Compound, Space group, Functional, Energy of cohesion [eV per atom]
K6MgCl8, Cmce, ML-r2SCAN, 3.4
aluminum zirconium oxide (Al2ZrO5), P21/c, ML-r2SCAN, 6.8
Mo2HfO, C2/m, ML-r2SCAN, 6.4
RhW3 intermetallic, Fm-3m, ML-r2SCAN, 7.3
Ba3Tb2O5Cl2, I4/mmm, ML-r2SCAN, 6.0
Nb4SiS8F3, R3m, ML-r2SCAN, 5.2
Ag3Mn3VSe8, R-3m, ML-r2SCAN, 3.4
Tl2Se2S, P21/c, ML-r²SCAN+rVV10, 2.9